Machine-learning estimates, not calculations

{"compound": "B1 KI(110) with an α-Ga(111) overlayer", "method": "surrogate r2SCAN+rVV10", "remark": "this method failed a lab check: work of separation", "work of separation [J/m²]": 0.38}
{"compound": "CsCl-type HoMg(100) with an orthorhombic TiSi(001) overlayer", "method": "surrogate r2SCAN+rVV10", "work of separation [J/m²]": 2.67}
{"compound": "cubic ScNiBi(100) with a thortveitite-type Lu2Si2O7(110) overlayer", "method": "surrogate r2SCAN+rVV10", "work of separation [J/m²]": 1.12}
{"compound": "R-3 ZnGeO3(0001) on Fm-3m NaF(100)", "method": "surrogate r2SCAN+rVV10", "work of separation [J/m²]": 0.64}
{"compound": "tetragonal V8N(100) with a NaCl-type ThSe(100) overlayer", "method": "surrogate r2SCAN+rVV10", "work of separation [J/m²]": 2.53}
{"compound": "orthorhombic PdSi(101) with a hexagonal Mg(10-10) overlayer", "method": "surrogate r2SCAN+rVV10", "work of separation [J/m²]": 2.19}
{"compound": "P-3m1 TiTe2(0001) on R3m Ga3PO7(11-20)", "method": "surrogate r2SCAN+rVV10", "remark": "this method failed a lab check: work of separation", "work of separation [J/m²]": 0.26}
{"compound": "α-Th(100) with a monoclinic Ir4Si5(001) overlayer", "method": "surrogate r2SCAN+rVV10", "work of separation [J/m²]": 3.31}